Properties predicted by machine learning for real and hypothetical materials

According to ML-r2SCAN+rVV10, B–La–O glass (35.6 at.% B, 4.4 at.% La and 60 at.% O) (remark: a learned potential made the glass) has a formation energy of -2.7 eV/atom.
At the ML-r2SCAN+rVV10 level, Si–Ti–In–O glass (23.4 at.% Si, 7.1 at.% Ti, 3.4 at.% In and 66.1 at.% O) (remark: a learned potential made the glass) shows a formation energy of -2.9 eV/atom.
At the ML-r2SCAN+rVV10 level, TiInSe glass (atomic ratio Ti:In:Se = 22:16:62) (remark: a learned potential made the glass) shows a formation energy of -0.9 eV/atom.
According to ML-r2SCAN+rVV10, Si–La–Hf–O glass (21.6 at.% Si, 9.4 at.% La, 3.8 at.% Hf and 65.1 at.% O) (remark: a learned potential made the glass) has a formation energy of -3.3 eV/atom.
At the ML-r2SCAN+rVV10 level, amorphous Zn48Ti41B11 oxide (remark: a learned potential made the glass) shows a formation energy of -2.5 eV/atom.
At the ML-r²SCAN level, amorphous Co67Ti24C9 (remark: a learned potential made the glass) shows a formation energy of 0.0 eV/atom.
At the ML-r2SCAN+rVV10 level, SbTeSe glass (atomic ratio Sb:Te:Se = 41:19:40) (remark: a learned potential made the glass) shows a formation energy of -0.1 eV/atom.
According to ML-r2SCAN+rVV10, LaGeSbS glass (atomic ratio La:Ge:Sb:S = 25:10:14:51) (remark: a learned potential made the glass) has a formation energy of -1.2 eV/atom.
According to ML-r2SCAN+rVV10, amorphous In80Ni20 oxide (remark: a learned potential made the glass) has a formation energy of -1.7 eV/atom.
At the ML-r²SCAN level, amorphous Co58B32C10 (remark: a learned potential made the glass) shows a formation energy of 0.1 eV/atom.
At the ML-r²SCAN level, glassy FeCoB (atomic ratio Fe:Co:B = 53:41:6) (remark: a learned potential made the glass) shows a formation energy of 0.1 eV/atom.
According to ML-r2SCAN+rVV10, amorphous Si64N26B10 at 2.474 g/cm³ (remark: a learned potential made the glass) has a formation energy of -0.3 eV/atom.
According to ML-r2SCAN+rVV10, Al–Mg–Hf–O glass (15.8 at.% Al, 13.8 at.% Mg, 11 at.% Hf and 59.4 at.% O) (remark: a learned potential made the glass) has a formation energy of -3.3 eV/atom.
At the ML-r²SCAN level, FeSiB glass (atomic ratio Fe:Si:B = 52:17:31) (remark: a learned potential made the glass) shows a formation energy of 0.0 eV/atom.
According to ML-r2SCAN+rVV10, Zr–Nb–Ta–O glass (12.4 at.% Zr, 12.4 at.% Nb, 5.5 at.% Ta and 69.7 at.% O) (remark: a learned potential made the glass) has a formation energy of -3.2 eV/atom.
According to ML-r²SCAN, amorphous Fe37P32Ta15Cr16 (remark: a learned potential made the glass) has a formation energy of -0.2 eV/atom.